Estimates, from a fitted model

Columns: ML-estimated second-order elastic constant C12 [GPa]; ML-estimated mean atomic volume [Å³]
CaZn (Pm-3m) = 26.6 26.2
La1.94Sr0.06CuO4 = 94 13.83
RuS1.95Se0.01 = 61 14.63
Ni3Rh = 176 11.71
AgBiBr6Rb2 (Fm-3m) = 18.3 35.2
Cs0.01Rb0.99Br = 4.89 40.9
CuMgTe2 (R-3m) = 34.9 25.4
Ti0.9N0.1Si = 87 14.24
Mg0.06Sc0.94 = 41.5 24.8
B2Fe2HfN = 146 9.55
Nb2.43Fe0.57 = 138 16.65
S2Tb = 50 20.1
Ni0.3Sr0.7O = 61 14.67
CdCu2Mn = 86 14.71
CuHf3La2O10 = 119 12.96
CaPbO3 = 89 13.69
Dy2O7Zr2 = 105 13.15
ZrB1.77Br0.2 (P6/mmm) = 88 11.35
YS0.98Se0.02 = 23.1 20.7
Re0.01Mo0.99 = 163 15.52
Mo0.15Cr0.85Si2 = 61 12.21